Machine-learning estimates, not calculations

{"formula": "VB (001) (Cmcm)/W (100) (Im-3m) junction", "xc": "surrogate r2SCAN+rVV10", "work of interfacial separation [J m⁻²]": 5.9}
{"formula": "Li (110) (Im-3m)/Mo3Si (110) (Pm-3n) junction", "xc": "surrogate r2SCAN+rVV10", "work of interfacial separation [J m⁻²]": 2.5}
{"formula": "ScAl3 (110) (Pm-3m)/Li2S (110) (Fm-3m) junction", "xc": "surrogate r2SCAN+rVV10", "remark": "this method failed a lab check: work of separation", "work of interfacial separation [J m⁻²]": 1.3}
{"formula": "TiO (001) (C2/m)/FeNi (101) (P4/mmm) junction", "xc": "surrogate r2SCAN+rVV10", "work of interfacial separation [J m⁻²]": 2.6}